To the reader: each result here is what a machine-learned model estimates the named functional would give, not a calculation or measurement. Some random noise has been added.

The ML-r²SCAN+rVV10 functional places the relaxed film-substrate work of separation for the Mo (110)-on-NaCl (110) interface carrying an amount of C equivalent to 2/3 ML (remark: this method failed a lab check: a work of adhesion's change between two substrates) at about 0.5 J m⁻².
Result for the Sn (100)/HfN (001) boundary decorated with Si impurities at 6.2e14 cm⁻² (remark: not checked against measurements), ML-r2SCAN level, work of separation (relaxed separated slabs minus the joined interface, per unit area, with the impurity on its preferred side): 0.6 J m⁻².
System: RuAl (110) deposited over 1.4e15 atoms/cm² of Si on LaScO3 (001) (remark: not checked against measurements); functional: ML-r2SCAN; work of separation (relaxed separated slabs minus the joined interface, per unit area, with the impurity on its preferred side): 1.58 J m⁻².
The ML-r²SCAN+rVV10 number for the impurity-modified work of separation of a layer of Ru (0001) on a substrate of PbO (001) with H at 0.27 monolayer coverage sandwiched between them (remark: this method failed a lab check: a work of adhesion's change between two substrates) is 1.1 J m⁻².
At the ML-r2SCAN level, the relaxed separation work for the interface between Ir (111) and KCl (001) containing H at 10.3 atoms per nm² (remark: not checked against measurements) is 0.23 J m⁻².
Here the work of separation after relaxation for Rh (001) bonded to CaTiO3 (100) with Cr at 3/4 monolayer coverage in between (remark: not checked against measurements) is given by ML-r2SCAN as 1.8 J m⁻².
Using ML-r²SCAN+rVV10, we find that the relaxed interfacial work of separation for WB (110) coated with Sn (100), with 6.3 atoms/nm² of Cl at the boundary (remark: this method has passed no lab check, and failed one on pairs that react) is about 0.4 J m⁻².
We report the ML-r2SCAN work of separation for Ru (0001) on C-terminated WC (0001) with 1.0e15 O atoms per square centimetre trapped beneath the film (remark: not checked against measurements) as 1.3 J m⁻².
Q: What is the ML-r2SCAN relaxed adhesion energy (work per area to split the interface, minimized over which surface keeps the impurity) for Pt (001) in contact with NaTaO3 (120) across an interface containing a sheet density of 1.4e15 Cr atoms per cm² (remark: not checked against measurements)? A: 1.8 J m⁻².
According to ML-r2SCAN, the separation energy per unit area (after relaxation, impurity kept on the side that minimizes the energy) for the Cr (110)/rutile-type GeO2 (110) stack with 8.4 atoms/nm² of O between the layers (remark: not checked against measurements) equals 0.74 J m⁻².
Going by ML-r2SCAN, the relaxed work of separation for the Na (110)/baddeleyite-type ZrO2 (111) interface with 4.0e14 F atoms per square centimetre (remark: not checked against measurements) should be 1.0 J m⁻².
In this work, the relaxed adhesion energy (work per area to split the interface, minimized over which surface keeps the impurity) for MgO (001) covered first with Mn at 11.4 atoms per nm² and then with Mg (0001) (remark: not checked against measurements) at the ML-r2SCAN level is 0.73 J m⁻².
[ML-r²SCAN+rVV10] The relaxed separation work (lower of the values for leaving the impurity on the film or on the substrate) for the Nb (110)/S-terminated Ti2SC (0001) interface after the addition of Si impurities at 4.5e14 cm⁻² (remark: this method has passed no lab check, and failed one on pairs that react) is 1.3 J m⁻².
For an interface holding 4.5 Cl atoms per square nanometre between Ni (001) and tetragonal zirconia-type HfO2 (101) (remark: this method failed a lab check: a work of adhesion's change between two substrates), the work of separation (relaxed separated slabs minus the joined interface, per unit area, with the impurity on its preferred side) at the ML-r²SCAN+rVV10 level of theory is 0.3 J m⁻².
The ML-r²SCAN+rVV10 data give the relaxed work of separation (cost per unit area of detaching the film, with the impurity on the more favourable face) for Ni (111)/baddeleyite-type ZrO2 (111) with 2.0 H atoms per square nanometre between film and substrate (remark: this method failed a lab check: a work of adhesion's change between two substrates) as 1.31 J m⁻².
Our ML-r2SCAN estimate of the relaxed separation work for the Sn (100)/Co-terminated CoSi (111) junction incorporating H at 4.5 atoms per nm² (remark: not checked against measurements) is about 0.76 J m⁻².
